GaAs3O9 (space group C2/c, No. 15) by ML-r²SCAN shifted to the HSE06 gap -> threshold energy for direct absorption of 1 per micrometer 5.1 eV
trigonal Ge2Sb2Te5(0001)/monoclinic Ag2SiS3(001) interface by ML-r²SCAN+rVV10 -> interface dipole -0.5 eV
Fm-3m Cu(100) on R-3m MgCN2(01-12) by ML-r²SCAN+rVV10 with HSE06 band edges (remark: this method failed a lab check) -> φBp 2.7 eV
Sr2Ga2Pd (space group C2/m, No. 12) by ML-DFT (r2SCAN) -> plasmonic quality factor −ε1/ε2 at 633 nm 0.5